Predictions of a model fitted to DFT for real and hypothetical materials (not calculations)

According to ML-r2SCAN with HSE06's shift, glassy Si$_{0.74}$Al$_{0.26}$O$_{0.69}$N$_{0.78}$ (remark: a learned potential made the glass; this method failed a lab check) has an estimated Tauc bandgap E$_{g}$ of 5.1 eV.